| crystal | space group | functional | bulk elastic modulus [GPa] |
|---|---|---|---|
| Hf2TiNi4Sb4 | I-42m | ML-r2SCAN meta-GGA | 123 |
| NaSr3SiTe3 | P-1 | ML-r2SCAN meta-GGA | 28 |
| LaThTaSbPO10 | Pmmn | ML-r2SCAN meta-GGA | 114 |
| Pd2Nb5O4 | I4/mmm | ML-r²SCAN+rVV10 | 207 |
| Ba2Y3Se6 | C2/m | ML-r²SCAN+rVV10 | 49 |
| KNiPuS3 | Cmcm | ML-r2SCAN meta-GGA | 37 |
| Sc5As3Se2 | P-3m1 | ML-DFT (PBEsol) | 91 |
| BaY14HfON15 | Pmma | ML-r²SCAN+rVV10 | 164 |
| ThNiCu | Pmma | ML-r2SCAN meta-GGA | 106 |
| AcZr3Fe2Ge4 | Cmc21 | ML-r2SCAN meta-GGA | 108 |
| SrBa3Y2Nb8Cu3Te6 | I4/mmm | ML-r2SCAN meta-GGA | 59 |
| Ta36InTi17C18 | Cm | ML-r2SCAN meta-GGA | 215 |
| CeFeAl3Si | P63/mmc | ML-r2SCAN meta-GGA | 94 |
| MnW3 | Immm | ML-r²SCAN+rVV10 | 263 |
| YSn4CuGa2 | P4/mmm | ML-r2SCAN meta-GGA | 63 |
| TiRhZn2 | P4/mmm | ML-r2SCAN meta-GGA | 153 |
| W3TeO12 | P1 | ML-r2SCAN meta-GGA | 68 |
| LaCo2O4 | C2/c | ML-r²SCAN+U | 142 |
| Ra4Ta2O9 | P-3m1 | ML-r2SCAN meta-GGA | 92 |
| Li2Mg2AlInSn2 | P21 | ML-r²SCAN+rVV10 | 45 |
| Y6FeRu2 | P-62m | ML-r2SCAN meta-GGA | 67 |
| Y6SiSn2Bi3As6 | R-3m | ML-r²SCAN+rVV10 | 66 |
| Co17C18 | Aea2 | ML-r2SCAN meta-GGA | 286 |
| Mg3Fe2O6 | R-3c | ML-r²SCAN+U | 164 |